1. In0.375Ga0.625As–In0.3125Ga0.6875As heterointerface, coherently strained to (110)-oriented In0.5Al0.5As: ML-HSE06 with spin–orbit coupling (remark: this method failed a lab check) conduction band step from In0.375Ga0.625As to In0.3125Ga0.6875As -0.01 eV
2. Pt-Tl compound Pt3Tl2 (P63/mmc), (10-10)-oriented surface: ML-r2SCAN surface energy γ 0.93 J m⁻²
3. barium silver telluride (BaAgTe) (I41md), As on the Te site, in the growth that favours it most: ML-r2SCAN+rVV10 with HSE06 band edges (remark: further charges may be stable) E_form (E_F at midgap) 0.51 eV
4. TiSi2-type RuAl2(001) with a monoclinic As2Te3(100) overlayer: ML-r2SCAN+rVV10 (remark: this method failed a lab check) work per unit area to separate the interface into two free surfaces 1.29 J m⁻²
5. o-phosphoric anhydride, N on the O site: ML-HSE06 (remark: further charges may be stable) trap level E_t − E_v (0/-1) 2.41 eV
6. SiCH2 (P3m1), interstitial C, in the growth that favours it most: ML-r2SCAN with HSE06 band edges (remark: further charges may be stable) E_form (E_F at midgap) 4.14 eV
7. lanthanum tantalum oxide (LaTa3O9) (C2/m), Cu on the La site: ML-DD-RSH-CAM (remark: further charges may be stable) trap level E_t − E_v (0/-1) 1.86 eV
8. VSeCl3 (P2/c), temperature: 300: ML-r2SCAN+rVV10 isotopically pure average lattice thermal conductivity at 300 K (r2SCAN, BTE) 1.07 W/mK